Task: estimate the ML-r2SCAN meta-GGA result for Ca4Nb2ZnCu3Pt6 (Pnma).
Answer: bulk modulus 109 GPa

Q: What does ML-r2SCAN+U give for LiF2P3O10 (P21/c)?
A: The bulk modulus is 18.5 GPa.